Machine-learning estimates, not calculations

Formula & Method & Remark & Work of separation W$_{sep}$ [J m⁻²] \\
\hline
Rh$_{2}$O$_{3}$(100) covered by Ba$_{3}$SnO(100) & ML-r²SCAN+rVV10 & this method failed a lab check: work of separation & 2.91 \\
Sb(0001) on NbSi2(0001) (C40 structure) & ML-r²SCAN+rVV10 & this method has passed no lab check, and failed one on pairs that react & 1.22 \\
Ir$_{2}$P(110) covered by Zr$_{5}$Te$_{4}$(100) & ML-r²SCAN+rVV10 & - & 1.68 \\
P6/mmm NbB2(11-20) on Fm-3m Ir(111) & ML-r²SCAN+rVV10 & - & 4.65 \\
BaNbO$_{3}$(100) covered by WN(0001) & ML-r²SCAN+rVV10 & - & 3.27 \\
LiCl(100) covered by SrZn$_{2}$P$_{2}$(0001) & ML-r²SCAN+rVV10 & - & 0.45 \\
TaN(10-10) (P-6m2) covered by Ti$_{3}$Al(0001) & ML-r²SCAN+rVV10 & - & 3.81 \\
Pm-3m TiRe(111) on Fd-3m LiGa(100) & ML-r²SCAN+rVV10 & - & 3.49 \\
SrN$_{6}$(011) covered by RuAl(110) & ML-r²SCAN+rVV10 & this method failed a lab check: work of separation & 0.78 \\
P4/mmm NbRu(101) on Pnma Cr3C2(101) & ML-r²SCAN+rVV10 & - & 4.91 \\
Mg$_{3}$Sb$_{2}$(10-11) covered by CaMg$_{2}$Sb$_{2}$(0001) & ML-r²SCAN+rVV10 & - & 0.95 \\
Ba$_{2}$TiO$_{4}$(010) covered by Au(100) & ML-r²SCAN+rVV10 & this method failed a lab check: work of separation & 0.69 \\
R-3 ZnTiO3(10-14) on Fm-3m HfO2(110) & ML-r²SCAN+rVV10 & - & 1.93 \\
Er(10-10) covered by Co$_{2}$FeAl(111) & ML-r²SCAN+rVV10 & - & 4 \\
Sr(0001) covered by PtGe(101) & ML-r²SCAN+rVV10 & - & 2.29 \\
TaP(101) covered by TaAs(101) & ML-r²SCAN+rVV10 & - & 3.75 \\
Pmmn TaNi3(100) on P-6m2 TaN(10-10) & ML-r²SCAN+rVV10 & - & 3.13 \\
Al(100) covered by Mo$_{2}$B(211) & ML-r²SCAN+rVV10 & - & 3.78 \\
Co$_{2}$FeSi(110) covered by Ni$_{3}$Si(110) & ML-r²SCAN+rVV10 & - & 4.66 \\
Ba$_{2}$HfS$_{4}$(001) covered by TaB$_{2}$(0001) & ML-r²SCAN+rVV10 & this method failed a lab check: work of separation & 1.57 \\
SrS(100) covered by SrIn$_{2}$O$_{4}$(001) & ML-r²SCAN+rVV10 & - & 0.87 \\
TiAl$_{3}$(101) covered by Ti$_{2}$N(210) & ML-r²SCAN+rVV10 & - & 3.15 \\
Os(0001) covered by Pt(110) & ML-r²SCAN+rVV10 & - & 4.61 \\
TiS$_{3}$(001) covered by Ni$_{2}$B(110) & ML-r²SCAN+rVV10 & this method failed a lab check: work of separation & 1.96 \\
Pbcn V2C(010) on Fm-3m Rb2Te(111) & ML-r²SCAN+rVV10 & this method failed a lab check: work of separation & 0.97 \\
P4/mmm NbRu(110) on I4/mcm TiSb2(112) & ML-r²SCAN+rVV10 & - & 3.11 \\
Ca(001) on HfGeO4(001) (scheelite structure) & ML-r²SCAN+rVV10 & this method failed a lab check: a work of adhesion's change between two substrates & 2.81 \\
ScAuSn(110) covered by TaB(010) & ML-r²SCAN+rVV10 & this method failed a lab check: work of separation & 3.55 \\
KAlF$_{4}$(001) covered by CaMoO$_{4}$(001) & ML-r²SCAN+rVV10 & - & 0.25 \\
SmRh(100) covered by TiO(201) & ML-r²SCAN+rVV10 & - & 3.49 \\
Ti(0001)–CoSi(001) interface & ML-r²SCAN+rVV10 & this method has passed no lab check, and failed one on pairs that react & 4.62 \\
Fm-3m SrF2(111) on P-3m1 CaO2H2(0001) & ML-r²SCAN+rVV10 & - & 0.42 \\